Estimates, from a fitted model

Each compound, then its ML-estimated band gap [electron volts]
Yb3Ta3GaIO13: 3.3
CsCu2Cl5: 2.4
chromium gadolinium iodide (Cr$_{0.98}$Gd$_{0.02}$I$_{3}$): 0.9
Ti$_{3}$C$_{9}$S$_{22}$ [#147]: 2.2
indium yttrium vanadium oxide (In$_{0.9}$Y$_{0.1}$VO$_{4}$): 3.2
Pr$_{0.38}$Nd$_{0.62}$ZnAsO: 1.7
thallium tantalum telluride (Tl$_{3}$TaTe$_{4}$): 1.2
SbSn$_{2}$Se$_{1.39}$S$_{0.61}$I$_{3}$: 1.5
sodium cesium niobium oxide (Na$_{0.4}$Cs$_{0.6}$NbO$_{3}$): 3.5
Tl$_{2.4}$H$_{0.6}$NiO$_{2}$: 1.4
Yb$_{4}$NCl$_{3}$O$_{4}$: 3.4
RbBa$_{2}$Ni$_{0.8}$Co$_{1.2}$F$_{9}$: 4.1
Hf0.8Zr0.2NCl: 2.9
sodium cadmium phosphide (NaCdP): 1.1
ScZnAsO: 1.5
Zr$_{2}$Bi$_{2}$Te$_{1.05}$O$_{5.95}$: 1.4